# Approximate values from a learned model for materials that may not exist

Within ML-HSE, an O interstitial (O_i) in monoclinic CaGa4O7 (calcium gallium oxide) [C2/c] (remark: further charges may be stable) is found to have an acceptor level (0/-1) above Ev of 2.61 eV.
orthorhombic intermetallic ScCu2Ga2 [Immm] was studied in ML-r²SCAN, where its Drude plasma energy ħΩ_p equals 5.32 eV.
Within ML-r2SCAN+rVV10 with HSE06 band edges, LaOF (101) (P4/nmm) on SiSe2 (110) (Ibam) is found to have a barrier height for holes going from LaOF to SiSe2 of -0.33 eV.
Within ML-r2SCAN+rVV10, monoclinic intermetallic V2Pd8Zn [C2/m] is found to have a predicted band-gap energy of 0.00 eV.